Estimated by a model fitted to DFT

Compound  Space group  System  Functional  Remark  Result
HfO2  Pca21  W on Hf's site next to Zr on Hf's site  surrogate HSE06 hybrid DFT  shallow levels aren't counted  transition level below conduction band (+2/+1) 3.09 eV
4H-SiC  P63mc  As on C's site next to In on C's site  ML-predicted HSE06 hybrid DFT  -  binding energy (positive if they attract) (As_C(+1) + In_C(+2) → As_C–In_C(+3)) -0.56 eV